monoclinic SnBa₃P₃ (P2₁/c), P-site C | ML-r2SCAN+rVV10 with HSE06 band edges (remark: further charges may be stable) | (0/1-) defect level above the top of the valence band: 0.3 eV
chalcopyrite-ordered In₀.₅Ga₀.₅As, As-site C | ML-hybrid DFT (HSE06) (remark: further charges may be stable) | (0/1-) defect level above the top of the valence band: 0.0 eV